Calculated results with some random noise added

C on O's site next to F on O's site in Hf0.5Zr0.5O2 in hafnia's polar orthorhombic form, with Hf and Zr in alternate (001) planes was studied in approximate HSE06 (remark: the host may rearrange around C_O–F_O(+5)), where its +5/+3 level, VBM-referenced equals 2.78 eV. Within approximate HSE06, the 1NN complex of substitutional Hf on the Si site with Hf at a site normally held by Si in α-quartz SiO2 is found to have a transition level above valence band (0/-1) of 7.16 eV. Within approximate HSE06, substitutional Ca on the Ga sublattice beside a Be_Ga substitution in β-Ga2O3 (remark: the host may rearrange around Be_Ga–Ca_Ga(+1)) is found to have a position of the +1/0 level above the VBM of 0.26 eV. Within approximate HSE06, a nearest-neighbor pair of a missing O atom and a P_Ge substitution in α-quartz GeO2 (P3121) (remark: P_Ge–v_O(+3) has rearranged away from the named sites; P_Ge–v_O(+3) may not be converged) is found to have a ε(+3/+1) − E_V of 2.53 eV. F on C's site next to a vacancy of C in 4H-SiC was studied in approximate HSE06 (remark: at or just beyond a band edge in HSE06), where its +4/+3 level, VBM-referenced equals 0.32 eV. The 1NN complex of a single N atom replacing O with Li on the Zn sublattice in InGaZnO4 (P2/m) (an ordered alloy) was studied in approximate HSE06, where its E(-1/-2) − E_VBM equals 3.58 eV. Within approximate HSE06, the first-neighbour pair formed by the Hf vacancy and substitutional Ti on the Hf site in polar orthorhombic HfO2 (remark: Ti_Hf–v_Hf(+2) can rearrange into a lower defect; the host may rearrange around Ti_Hf–v_Hf(+2); the host may rearrange around Ti_Hf–v_Hf(0); Ti_Hf–v_Hf can rearrange into a lower defect) is found to have a transition level above valence band (+2/0) of 0.6 eV. Within approximate HSE06, the N_O-V_O complex in rhombohedral LaAlO3 is found to have a thermodynamic charge transition level (0/-1) from the valence band of 3.57 eV. Within approximate HSE06, N on O's site next to Ti on Zr's site in monoclinic ZrO2 is found to have a ε(+2/-1) − E_V of 2.43 eV. Mg substituting for Al next to the Al monovacancy in wurtzite AlN (P63mc) was studied in approximate HSE06 (remark: Mg_Al–v_Al can rearrange into a lower defect), where its 0/-1 thermodynamic level (from VBM) equals 1.64 eV. Within approximate HSE06, a nearest-neighbor pair of Zn on the Si site and As on the Si site in silicon is found to have a transition level above valence band (+1/0) of 0.71 eV. A vacancy on the N site in wurtzite GaN (P63mc) was studied in approximate HSE06 (remark: at or just beyond a band edge in HSE06), where its (0/-1) level measured from the valence band maximum equals 3.15 eV. O substituting for As in zinc-blende AlAs was studied in approximate HSE06, where its transition level above valence band (0/-1) equals 1.44 eV. A missing nitrogen atom in c-BN was studied in approximate HSE06 (remark: v_N can rearrange into a lower defect), where its +2/+1 level, VBM-referenced equals 0.53 eV. F occupying one O site directly beside one B atom in place of a host Be atom in wurtzite BeO (P63mc) was studied in approximate HSE06 (remark: B_Be–F_O can rearrange into a lower defect), where its transition level above valence band (+1/0) equals 6.22 eV. Within approximate HSE06, C on La's site in hexagonal La2O3 (P-3m1) (remark: C_La can rearrange into a lower defect; the host may rearrange around C_La(+3)) is found to have a (+4/+3) level measured from the valence band maximum of 0.67 eV.